{"formula": "Fe2Cr2O9", "sg": "C2/m, No. 12", "xc": "ML-r2SCAN+U", "hole mass [m_e]": 6.5}
{"formula": "strontium zirconate/germanium heterojunction", "xc": "ML-r2SCAN with hybrid band edges", "remark": "a learned potential made the glass; this method failed a lab check", "electron barrier [eV]": 2.51}
{"formula": "P4/mbm RbAlF4(100) on Pca21 ZrO2(100)", "xc": "ML-r2SCAN+rVV10 with HSE06 band edges", "valence offset (film less substrate) [eV]": -2.50}
{"formula": "Zr4NbIn3", "sg": "I4/mcm", "case": "(110) surface", "xc": "ML-r2SCAN", "work function [eV]": 4.28}
{"formula": "KSr2RuNb2O9", "sg": "P2/m, No. 10", "xc": "ML-r2SCAN", "estimated band gap [eV]": 0.00}
{"formula": "cadmium sulfide (10-10) with a titanium diboride overlayer", "xc": "ML-r2SCAN", "interface energy [J/m²]": 1.53}
{"formula": "La6InSn2", "sg": "Immm, No. 71", "xc": "ML-r2SCAN", "plasma frequency [eV]": 1.38}
{"formula": "K3Sc2US6", "sg": "C2/m, No. 12", "case": "chlorine at the sulfur position (ClS)", "xc": "ML-r2SCAN with HSE06 band edges", "remark": "further charges may be stable", "transition level above valence band (+1/0) [eV]": 1.14}
{"formula": "Cr3NbS8", "sg": "Imma, No. 74", "xc": "ML-HSE06", "estimated band gap [eV]": 0.00}
{"formula": "silicon(001) with a ZrMo2 overlayer", "xc": "ML-r2SCAN with HSE06 band edges", "remark": "this method failed a lab check", "electron barrier [eV]": 0.29}
{"formula": "single-layer platinum ditelluride/nickel disilicide (111)", "xc": "ML-r2SCAN+rVV10 with HSE06 band edges", "remark": "this method failed a lab check", "electron barrier [eV]": 0.81}
{"formula": "Sn2GeBr6", "sg": "P-3m1", "xc": "ML-r2SCAN+rVV10", "hole mass [m_e]": 1.97}
{"formula": "Zr3TiGa4W24", "sg": "P4", "xc": "ML-r2SCAN", "formation energy [eV/atom]": -0.05}
{"formula": "Sr2ZnMoO6(001)", "sg": "I4/m, No. 87", "xc": "ML-r2SCAN", "surface energy [J/m2]": 1.12}
{"formula": "Ba5V4O15", "sg": "P321, No. 150", "xc": "ML-DD-RSH-CAM", "estimated band gap [eV]": 5.89}
{"formula": "Ca6In2Fe41P22", "sg": "Pm, No. 6", "case": "neutral phosphorus vacancy defect (VP), P-rich chemical potentials", "xc": "ML-r2SCAN", "formation energy [eV]": 2.51}
{"formula": "Ni2Si on Ga2AsSb(110)", "xc": "ML-r2SCAN with HSE06 band edges", "remark": "this method failed a lab check", "electron barrier [eV]": 0.04}
{"formula": "W5P3(0001)", "sg": "P6_3/mcm, No. 193", "xc": "ML-r2SCAN", "work function [eV]": 4.36}
{"formula": "SrNi4C2(110)", "sg": "Cmmm, No. 65", "xc": "ML-RPBE", "adsorption energy of H by RPBE [eV]": -0.52}
{"formula": "interface of gallium arsenide with In0.3125Ga0.6875As0.9375P0.0625, pseudomorphic on AlP(110)", "xc": "ML-HSE06+SOC", "remark": "this method failed a lab check", "electron barrier from the first layer into the second [eV]": -0.33}
{"formula": "InAl2P3", "sg": "Cc, No. 9", "case": "interstitial hydrogen (H_i)", "xc": "an ML model of the study of a defect (r2SCAN, against HSE06's band edges)", "remark": "further charges may be stable", "defect's formation energy in mid-gap, under the growth that favours it [eV]": 1.91}
{"formula": "amorphous Ge29Sb64Te7", "xc": "ML-r2SCAN+rVV10", "remark": "a learned potential made the glass", "Young's modulus [GPa]": 37.3}
{"formula": "Sm2O3(01-12)", "sg": "R-3c, No. 167", "case": "from the bulk band edges", "xc": "ML-HSE06", "remark": "4f levels left out", "ionization energy [eV]": 5.64}
{"formula": "interface of GaP0.9375Sb0.0625 with In0.4375Al0.125Ga0.4375As0.5P0.5, pseudomorphic on GaP(001)", "xc": "ML-HSE06+SOC", "remark": "this method failed a lab check", "hole barrier from the first layer into the second [eV]": -0.24}